# Machine-learning estimates for materials that may not exist

Q: What does ML-r²SCAN give for Ir2TaY (P4/mmm)?
A: The magnetization M is 0.000 μB per atom.

Task: estimate the ML-r²SCAN result for IrAgMgSr (R3m).
Answer: Young's modulus 63 GPa

Task: estimate the ML-r²SCAN result for AlLaC6N6 (P63/mmc).
Answer: effective mass of the electron polaron 2.96 mₑ

Q: What does ML-r2SCAN+U give for SrMoCa2O6 (P-1)?
A: The predicted dE_g/d ln V is -0.89 eV.

Task: estimate the ML-r²SCAN result for Rh3Zn2Si (P-3m1).
Answer: ρλ along the worst axis 19.0 ×10⁻¹⁶ Ω m²

Q: What does ML-r2SCAN+rVV10 give for Bi3Fe3MnO10 (P-1)?
A: The energy by which FM order is favored over the best competing order is -228 meV per magnetic atom.

Q: What does ML-r²SCAN give for Pt4Mg3Ge2 (C2/m)?
A: The interband ε2 at 1.5 eV is 19.5.

Q: What does ML-r2SCAN with HSE06 band edges give for interstitial lithium (Li_i) in Rh2O3 (Pbcn) (under the most favorable growth conditions for the defect) (remark: further charges may be stable)?
A: The formation energy at the VBM for charge state +1 is 1.39 eV.

Task: estimate the ML-r²SCAN result for AlRhZr2 (P21/m).
Answer: ε2 at 633 nm 21.0

Q: What does ML-r²SCAN give for SnPt4Sr2Te3 (P-4m2)?
A: The DOS at EF with SOC is 0.440 per eV per atom.

Task: estimate the ML-r²SCAN result for In3TlHfF10 (P312).
Answer: electron eff. mass (ab plane) 0.85 mₑ

Task: estimate the ML-r2SCAN shifted to the HSE06 gap result for ZnCl2 (Pbca).
Answer: refractive index along the c axis at 589 nm 1.77